Estimates, from a fitted model

For each compound: ML-estimated energy of formation [eV per atom]; ML-estimated Debye temperature [K]; ML-estimated bulk modulus B [GPa]; ML-estimated average atomic volume [Å^3]; ML-estimated indentation hardness [GPa]
W0.22Hf0.78: -0.05 183 120 20.8 3.8
Cr3Sb: -0.05 369 115 14.61 6.7
Pt3Zr7: -0.78 195 133 20.3 6.2
NaHCl2: -1.42 244 15.1 21.2 0.31
Cr3Sn: 0.03 401 118 14.19 6.9
Ca2Ba2As2H4O11: -2.26 360 60 12.89 3.4
Cr4Rb6KCl19: -1.84 198 16.6 26.9 1.2
NaSnF5: -2.79 275 28.1 15.32 1.4
Nb3P: -0.69 377 209 16.25 11
GaH3: 0.17 257 8.8 13.24 1.8
IrCaRb2Cl8: -1.70 151 14.3 28.2 1.2
Zn2Ta2O7: -2.61 405 144 12.18 9
Cu2S5: -0.11 318 52 18.21 2.5
InAgTeSe: -0.37 160 39.3 29.9 1.2
LuSr3F9: -4.28 359 79 14.78 2.1
CsAuBr4: -0.88 97.2 10.7 35.5 0.56
ScNaK2Cl6: -2.35 252 21.2 26.8 0.9
BiCu3Te4: -0.15 167 43.1 26.9 1.5
Ni2PHO5: -1.79 521 100 10.02 6.9
Ni2Sr (Fd-3m, cubic): -0.09 252 85 16.92 3.8
Fe3Mn4F14: -2.75 411 93 12.69 2.6
ZrKNO: -2.16 486 115 14.89 8.0
Ca7Ce2P2Ir2O20: -2.93 407 112 13.09 7.6
W1.33Pt2.67: -0.28 351 308 15.03 4.4
Cd2SeO4 (P2/c, monoclinic): -1.24 253 63 14.79 2.6
InHf (Cm, monoclinic): -0.30 259 101 21.6 2.8
Ca0.92Sr0.08MgC2O6: -2.42 564 93 10.71 4.0
BiS0.7Se0.3I: -0.39 133 23.7 30.6 0.77
SnRh3: -0.33 314 215 15.06 3.5
PtAg2F6: -1.38 161 32.8 14.01 1.3
Zn2Rb3Cl7: -1.92 180 16.8 29.1 0.60
KCsTe: -1.25 117 12.6 47.5 0.40